Machine-learning estimates for real and hypothetical materials

Compound & Symmetry & System & Method & Remark & (−/0) CTL above the VBM [eV] \\
\hline
Ag2 O4 V1 Zn1 & P1, triclinic & silver-site vacancy (v_Ag) & ML-HSE06 & further charges may be stable & 0.36 \\
Bi3ScS6 & R-3 & P on S's site & ML-HSE06 & further charges may be stable & 0.55 \\